Values estimated by a neural network for known or invented materials (not first-principles results)

KNbO₃–CaSn₀.₅Ge₀.₅O₃ heterointerface grown on AgNbO₃(001) / an ML model of a dielectric-dependent hybrid + SOC (remark: this method failed a lab check) / hole barrier from the first layer into the second 0.50 eV
Nb-Ga-Ni-Pt compound Nb₉Ga₉Ni₉Pt₅ (space group No. 129) / ML-PBEsol + SOC / phonon-limited resistivity at 300 K 81 μΩ cm
Nb-Al-Sn compound Nb₁₂AlSn₃ (space group No. 47) / ML-DFT (r2SCAN) / plasma frequency 3.03 eV
DyYFe₃B₁₀ (dysprosium yttrium iron boride) (space group No. 35) / ML-DFT (r2SCAN) (remark: without LO-TO splitting) / highest zone-center phonon 962 cm⁻¹
BiO_x-inserted amorphous SiO₂/HfO₂ / ML-DFT (r2SCAN) (remark: a learned potential made the glass; this method failed a lab check; the HfO2 is largely crystalline) / threshold shift -0.719 V
SeSnTe₃ (space group No. 160) / ML-r2SCAN+rVV10, from the Fermi surface / mean plasma frequency 1.87 eV
NbAs₂(101̄) [C2/m]/PbTe(100) [Fm3̄m] / ML-r2SCAN+rVV10 with HSE06 band edges (remark: this method failed a lab check) / electron barrier 0.19 eV
KErTe₂(101̄1) [R3̄m] deposited on BaAu₂P₄(001) [Fddd] / ML-r2SCAN+rVV10 (remark: this method failed a lab check) / work of separation 0.61 J/m²
GaO₈P₂RbSr (space group No. 21) / ML-DFT (r2SCAN) / estimated band gap 5.25 eV
LiYTi₂O₆ (lithium yttrium titanium oxide) (space group No. 164) / ML-DFT (r2SCAN) / electron effective mass 1.77 electron masses
Ba₃Bi₂Li₂Na₂Sb₂ (space group No. 31), (010) surface plane / ML-r2SCAN+rVV10 / work function 2.15 eV
amorphous W59Si41 oxynitride with 48% N / ML-r2SCAN+rVV10 (remark: a learned potential made the glass) / density 6.54 g/cm³